Approximate values from a learned model for known or invented materials:

When the YSe/diamond(100) metal-semiconductor junction is calculated with ML-r²SCAN with HSE06 band edges (remark: this method failed a lab check), the Schottky barrier to the conduction band is 4.49 eV.
We ran ML-r²SCAN with HSE06 band edges on the IrO<sub>2</sub>/Si(100) metal-semiconductor junction, with Sn segregation (remark: this method failed a lab check) and found that its Schottky barrier to the conduction band is 0.57 eV.
We ran ML-r²SCAN with HSE06 band edges on the W<sub>2</sub>B/Ga<sub>2</sub>AsSb(001) metal-semiconductor junction (remark: this method failed a lab check) and found that its Schottky barrier to the conduction band is 0.13 eV.
When the Hf<sub>5</sub>Ga<sub>3</sub>/AlGaN<sub>2</sub>(0001) metal-semiconductor junction is calculated with ML-r²SCAN with HSE06 band edges (remark: this method failed a lab check), the Schottky barrier to the conduction band is 0.74 eV.
When ScAl3 on In2AsP(110) is calculated with ML-r²SCAN with HSE06 band edges (remark: this method failed a lab check), the Schottky barrier to the conduction band is -0.19 eV.
When CaAu5 on SiGe(110) is calculated with ML-r²SCAN with HSE06 band edges (remark: this method failed a lab check), the Schottky barrier to the conduction band is 0.79 eV.
When the ZrNi<sub>2</sub>Ga/AlGaAs<sub>2</sub>(110) metal-semiconductor junction is calculated with ML-r²SCAN with HSE06 band edges (remark: this method failed a lab check), the Schottky barrier to the conduction band is 0.77 eV.
When the MgEr/Si(100) metal-semiconductor junction, with Y segregation is calculated with ML-r²SCAN with HSE06 band edges (remark: this method failed a lab check; 4f levels left out), the Schottky barrier to the conduction band is 0.14 eV.
We ran ML-r²SCAN with HSE06 band edges on the WGe<sub>2</sub>/AlGaN<sub>2</sub>(0001) metal-semiconductor junction (remark: this method failed a lab check) and found that its Schottky barrier to the conduction band is 1.98 eV.
When the MgCu<sub>2</sub>/ZnSe(110) metal-semiconductor junction is calculated with ML-r²SCAN with HSE06 band edges (remark: this method failed a lab check), the Schottky barrier to the conduction band is 0.72 eV.
We ran ML-r²SCAN with HSE06 band edges on the MgAg/GaN(000-1) metal-semiconductor junction (remark: this method failed a lab check) and found that its Schottky barrier to the conduction band is 0.83 eV.
When the RhTe/4H-SiC(000-1) metal-semiconductor junction is calculated with ML-r²SCAN with HSE06 band edges (remark: this method failed a lab check), the Schottky barrier to the conduction band is 1.47 eV.